{"compound": "AlNiLaO4", "space_group": "I-4, no. 82", "method": "ML-r2SCAN+U", "hole mass [m_e]": 4}
{"compound": "ZrCuNaSe3", "space_group": "Cmcm, no. 63", "method": "ML-r2SCAN meta-GGA", "hole mass [m_e]": 0.5}
{"compound": "Be7Li2Ge4", "space_group": "Fm-3m, no. 225", "method": "ML-HSE06 with spin-orbit coupling where it matters, averaged at 300 K, over all directions", "mean hole mass in HSE06 [mₑ]": 0.21}
{"compound": "CrRe2O8", "space_group": "C2/m", "method": "ML-r2SCAN+U", "hole mass [m_e]": 2.3}
{"compound": "C16H14Cl3N3Te", "space_group": "P-1, no. 2", "method": "ML-r2SCAN+rVV10", "hole mass [m_e]": 7}
{"compound": "FeSi4P4", "space_group": "P1, no. 1", "method": "ML-r2SCAN+rVV10", "hole mass [m_e]": 2.2}
{"compound": "C12H11N5O6Se", "space_group": "P-1, no. 2", "method": "ML-r2SCAN+rVV10", "hole mass [m_e]": 8}
{"compound": "LuI2Cl", "space_group": "C2/m, no. 12", "method": "ML-r2SCAN+rVV10", "hole mass [m_e]": 1.1}